Surrogate-model predictions for possibly hypothetical materials (not simulated directly)

C₄H₁₂BrN (P4/nmm); ML-r2SCAN+rVV10; estimated E_gap 5.51 eV
Tl2SiTe2Se (P21/c); ML-DFT-HSE06; high-frequency dielectric constant ε∞ 8.8
Sr3TiMnO7 (I4mm), Ti and Mn on each other's sites, charge: 0; ML-r2SCAN+U; energy required to interchange two atoms on nearby lattice sites -0.11 eV
Zn₄Si₂Sb₃Rh₃S₇ (Pmn2₁); ML-r2SCAN and r2SCAN+rVV10; high-frequency dielectric constant ε∞ 12.3